Estimates for ideal, clean interfaces

Fm-3m Rb2O(111) on Ibam SiS2(100) | ML-estimated r2SCAN+rVV10 | interface separation energy: 0.2 J m-2
Ir(111) on ScN(001) (rock salt structure) | ML-estimated r2SCAN+rVV10 (remark: this method failed its lab check) | work of interfacial separation per unit area: 2.2 J m-2